Surrogate-model predictions

Task: estimate the ML-predicted r2SCAN+rVV10 result for P63/mmc Co(10-11) on C2/m CoGe(001).
Answer: work of separation 3.4 J/m²